Estimates from a network trained on simulations for known or invented materials (not simulated directly):

Crystal, Functional, Remark, Formation energy per atom (E_form) [eV/atom]
amorphous (Al₂O₃)₀.₄₉₁(La₂O₃)₀.₃₉₆(SiO₂)₀.₁₁₃, ML-r2SCAN+rVV10, a learned potential made the glass, -3.5
amorphous Ge57Sn43 oxide, ML-r2SCAN+rVV10, a learned potential made the glass, -1.7
amorphous (Bi₂O₃)₀.₄₂₉(Ga₂O₃)₀.₃₅₇(TeO₂)₀.₂₁₄, ML-r2SCAN+rVV10, a learned potential made the glass, -1.5
amorphous C45B20Si20N15 at 2.971 g/cm³, ML-r2SCAN+rVV10, a learned potential made the glass, 0.0
amorphous Ni53Si38H9 at 2.487 g/cm³, ML-r2SCAN+rVV10, a learned potential made the glass, -0.1
amorphous Y₀.₅₅Hf₀.₄₅O₁.₃₆₄N₀.₂₄₁, ML-r2SCAN+rVV10, a learned potential made the glass, -3.5
amorphous Ge₃₁Se₆₉, ML-r2SCAN+rVV10, a learned potential made the glass, -0.2
amorphous Hf84Sr10La6 oxide, ML-r2SCAN+rVV10, a learned potential made the glass, -3.7